Machine-learning estimates, not calculations

Calculations on the (Zr_Ga + Li_Ga) complex in zinc blende gallium monophosphide [F-43m] with ML-estimated DFT-HSE06 yield an Eb (positive means attraction) for EF at the CBM of 0.38 eV.

With ML-predicted DFT-HSE06, we obtain for the (H_i + Zr_Ga) complex in ZB gallium monoarsenide an Eb (positive means attraction) for Zr_Ga[+] + H_i[-] → (Zr_Ga-H_i)[0] of 0.86 eV.

With ML-DFT-HSE06, we obtain for W on Hf's site next to a vacancy of O in HfZrO4 [Pc] (an ordered alloy) an Eb (positive means attraction) for W_Hf[+] + V_O[2+] → (W_Hf-V_O)[3+] of 0.13 eV.

Calculations on the (N_i + S_O) complex in bixbyite indium sesquioxide [Ia-3] with ML-estimated DFT-HSE06 yield an Eb (positive means attraction) for EF at midgap of 0.35 eV.

With ML-DFT-HSE06, we obtain for the (Hf_Mo + Hf_Mo) complex in 2H-molybdenum(IV) sulfide [P63/mmc] an Eb (positive means attraction) for Hf_Mo[-] + Hf_Mo[-] → (Hf_Mo-Hf_Mo)[2-] of 0.06 eV.

Calculations on F on As's site next to In on Al's site in zinc-blende AlAs [F-43m] with ML-predicted DFT-HSE06 yield an Eb (positive means attraction) for neutral defects of 0.75 eV.

Calculations on the (Te_O + Hf_Al) complex in α-aluminium oxide [R-3c] with ML-DFT-HSE06 yield an Eb (positive means attraction) for Hf_Al[+] + Te_O[+] → (Hf_Al-Te_O)[2+] of 0.06 eV.

Calculations on the (Mn_Al + C_N) complex in wurtzite aluminium nitride [P63mc] with ML-DFT-HSE06 yield an Eb (positive means attraction) for C_N[3+] + Mn_Al[2+] → (C_N-Mn_Al)[5+] of 0.26 eV.

Calculations on C on Ge's site next to interstitial Cl in diamond-cubic Ge [Fd-3m] with surrogate DFT-HSE06 yield an Eb (positive means attraction) for EF at the VBM of 0.5 eV.

Calculations on the (Zn_C + Be_Si) complex in 4H-carborundum with ML-estimated DFT-HSE06 yield an Eb (positive means attraction) for EF at the VBM of 3.02 eV.

Calculations on the (N_O + In_Zr) complex in monoclinic zirconium oxide with estimated DFT-HSE06 yield an Eb (positive means attraction) for In_Zr[-] + N_O[2+] → (In_Zr-N_O)[+] of 0.83 eV.

Calculations on the (V_Se + Al_W) complex in 2H-tungsten(IV) selenide with surrogate DFT-HSE06 yield an Eb (positive means attraction) for Al_W[0] + V_Se[0] → (Al_W-V_Se)[0] of 0.9 eV.

With ML-DFT-HSE06, we obtain for Ti on Ga's site next to Y on Ga's site in β-Ga2O3 [C2/m] an Eb (positive means attraction) for Ti_Ga[+] + Y_Ga[0] → (Ti_Ga-Y_Ga)[+] of 0.14 eV.

With ML-DFT-HSE06, we obtain for the (V_Ge + Sr_Ge) complex in tetragonal germanium oxide an Eb (positive means attraction) for Sr_Ge[2-] + V_Ge[0] → (Sr_Ge-V_Ge)[2-] of 2.17 eV.

Calculations on the (Ta_La + Al_La) complex in A-lanthanum(III) oxide with ML-estimated DFT-HSE06 yield an Eb (positive means attraction) for Al_La[+] + Ta_La[2+] → (Al_La-Ta_La)[3+] of 0.12 eV.

With ML-predicted DFT-HSE06, we obtain for the (H_i + P_Mg) complex in magnesium monoxide (MgO) [Fm-3m] an Eb (positive means attraction) for EF at midgap of 0.99 eV.

Calculations on the (Hf_Be + Ba_Be) complex in wurtzite beryllium monoxide with surrogate DFT-HSE06 yield an Eb (positive means attraction) for Ba_Be[0] + Hf_Be[0] → (Ba_Be-Hf_Be)[0] of 0.85 eV.

Calculations on Pt on Si's site next to Sn on Ge's site in zinc-blende SiGe [F-43m] (an ordered alloy) with surrogate DFT-HSE06 yield an Eb (positive means attraction) for Pt_Si[0] + Sn_Ge[0] → (Pt_Si-Sn_Ge)[0] of 0.27 eV.

Calculations on the (Sr_Ce + Hf_Ce) complex in cubic cerium(IV) oxide with ML-DFT-HSE06 yield an Eb (positive means attraction) for neutral defects of 0.68 eV.

With surrogate DFT-HSE06, we obtain for a vanadium interstitial defect complexed with a P substitutional on N in wurtzite gallium mononitride an Eb (positive means attraction) for P_N[0] + vanadium_i[2+] → (P_N-vanadium_i)[2+] of 0.35 eV.

With surrogate DFT-HSE06, we obtain for the (K_i + Li_In) complex in zinc blende indium monophosphide an Eb (positive means attraction) for neutral defects of 1.89 eV.

Calculations on the (Ti_C + As_C) complex in cubic diamond (carbon) with surrogate DFT-HSE06 yield an Eb (positive means attraction) for As_C[+] + Ti_C[0] → (As_C-Ti_C)[+] of -1.03 eV.

Calculations on the (P_O + Mo_Hf) complex in monoclinic hafnium dioxide [P21/c] with ML-predicted DFT-HSE06 yield an Eb (positive means attraction) for EF at the CBM of 0.32 eV.

With ML-predicted DFT-HSE06, we obtain for the (Fe_i + Cl_N) complex in h-boron nitride [P63/mmc] an Eb (positive means attraction) for Cl_N[2+] + Fe_i[+] → (Cl_N-Fe_i)[3+] of -1.86 eV.

Calculations on Nb on Zn's site next to interstitial Mn in ZnTe [F-43m] with estimated DFT-HSE06 yield an Eb (positive means attraction) for Nb_Zn[0] + Mn_i[+] → (Nb_Zn-Mn_i)[+] of 0.53 eV.

With ML-DFT-HSE06, we obtain for the (Ti_Si + Ti_Si) complex in beta-trisilicon tetranitride [P63/m] an Eb (positive means attraction) for Ti_Si[-] + Ti_Si[0] → (Ti_Si-Ti_Si)[-] of 0.35 eV.

With ML-estimated DFT-HSE06, we obtain for the (V_Si + P_O) complex in alpha-quartz silicon(IV) oxide [P3221] an Eb (positive means attraction) for P_O[+] + V_Si[0] → (P_O-V_Si)[+] of 8.31 eV.

With ML-predicted DFT-HSE06, we obtain for the (Ca_Ti + Be_Ti) complex in rutile titanium(IV) oxide [P42/mnm] an Eb (positive means attraction) for neutral defects of 1.17 eV.

With estimated DFT-HSE06, we obtain for the (C_i + Ag_Si) complex in elemental silicon-I an Eb (positive means attraction) for Ag_Si[0] + C_i[0] → (Ag_Si-C_i)[0] of 1.44 eV.

With ML-DFT-HSE06, we obtain for the (Y_Zr + Na_Zr) complex in zircon-type ZrSiO4 an Eb (positive means attraction) for Na_Zr[0] + Y_Zr[-] → (Na_Zr-Y_Zr)[-] of 0.24 eV.

With surrogate DFT-HSE06, we obtain for the (Na_Sn + Mo_Sn) complex in tetragonal rutile tin(IV) oxide an Eb (positive means attraction) for neutral defects of 5.12 eV.